Estimates, from a fitted model

# ML-estimated Poisson's ratio; ML-estimated formation energy [eV/atom]; ML-estimated Debye temperature [K]; ML-estimated point of fusion [K]
Nb₀.₉₇Ta₀.₀₃C₀.₉₆₄ (Fm-3m, cubic): 0.22 -0.73 770 3713
Fe₂.₇₄Cr₀.₁O₄: 0.32 -1.71 572 1747
MnInPt2: 0.38 -0.58 205 1605
Rb₂Si₂O₅: 0.25 -2.87 354 1247
Y₀.₉₅Ba₀.₀₅CrO₃: 0.27 -3.21 592 2654
Sm₂Zr₂S₇: 0.29 -2.08 314 1746
K₃Ba₆Mg₃Al₂F₂₇: 0.28 -3.95 342 1207
BaTiN₂: 0.31 -1.48 381 1951